Estimated by a model fitted to DFT

* MgTiO3(0001) [R-3]/BaSnF6(11-20) [R-3]: ML-r2SCAN+rVV10 work of separation W_sep 0.58 J m⁻²
* LiPd(10-10) [P-6m2]/KErS2(0001) [R-3m]: ML-r2SCAN+rVV10 (remark: this method failed a lab check: work of separation) work of separation W_sep 0.39 J m⁻²
* TaP(101) [I41md]/MgGeP2(001) [I-42d]: ML-r2SCAN+rVV10 (remark: this method failed a lab check: work of separation) work of separation W_sep 2.7 J m⁻²
* Zr(10-10) [P63/mmc]/HoS(100) [Fm-3m]: ML-r2SCAN+rVV10 work of separation W_sep 1.96 J m⁻²
* BaCu2S2(100) [Pnma]/La2O3(0001) [P-3m1]: ML-r2SCAN+rVV10 work of separation W_sep 1.1 J m⁻²
* Rh(111) on TeO2(101) (paratellurite structure): ML-r2SCAN+rVV10 (remark: this method failed a lab check: a work of adhesion's change between two substrates) work of separation W_sep 1.17 J m⁻²
* Fe(110) [Im-3m]/Ta2GaC(0001) [P63/mmc]: ML-r2SCAN+rVV10 work of separation W_sep 5.31 J m⁻²
* F-43m GaN(110) on P212121 BeO2H2(001): ML-r2SCAN+rVV10 work of separation W_sep 1.96 J m⁻²